Estimated by a model fitted to DFT

orthorhombic Co₂Si(100)/hexagonal PdTe(0001)
functional: surrogate r2SCAN+rVV10
work of separation: 3.15 J/m²

cubic Si(110)/tetragonal BaWO₄(001)
functional: surrogate r2SCAN+rVV10
work of separation: 0.96 J/m²

P4/mmm FePd(101) on Pm-3m HfIr3(100)
functional: surrogate r2SCAN+rVV10
work of separation: 4.31 J/m²

orthorhombic ScGe₂(010)/tetragonal Ba₂CaWO₆(001)
functional: surrogate r2SCAN+rVV10
remark: this method failed a lab check: work of separation
work of separation: 1.54 J/m²

B2 ErMg(100)/cubic ScS(100)
functional: surrogate r2SCAN+rVV10
work of separation: 1.95 J/m²

orthorhombic Nb₃B₄(001)/fcc Au(110)
functional: surrogate r2SCAN+rVV10
work of separation: 3.57 J/m²

tetragonal Ga₂AsP(100) [zincblende (110)]/antifluorite Mg₂Si(110)
functional: surrogate r2SCAN+rVV10
work of separation: 1.18 J/m²

cubic K₂PtCl₆(100)/SiO₂(001) [P4₁2₁2]
functional: surrogate r2SCAN+rVV10
work of separation: 1.23 J/m²

monoclinic Nb₆C₅(110)/trigonal La₂O₂S(0001)
functional: surrogate r2SCAN+rVV10
remark: this method failed a lab check: work of separation
work of separation: 1.82 J/m²

hcp Tl(10-10)/bcc Mo(111)
functional: surrogate r2SCAN+rVV10
work of separation: 2.22 J/m²

monoclinic CoGe(001)/monoclinic SrGa₄O₇(100)
functional: surrogate r2SCAN+rVV10
remark: this method failed a lab check: work of separation
work of separation: 1.83 J/m²

tetragonal TaAs(101)/fcc Rh(100)
functional: surrogate r2SCAN+rVV10
work of separation: 4.77 J/m²